a-Se0.48Sb0.34Ge0.11Si0.07 by ML-r2SCAN with HSE06's shift (remark: a learned potential made the glass; this method failed a lab check) -> predicted Tauc gap 0.90 eV
Nb3P2(10-1) surface in C2/m by ML-DFT-r2SCAN -> work function 4.10 eV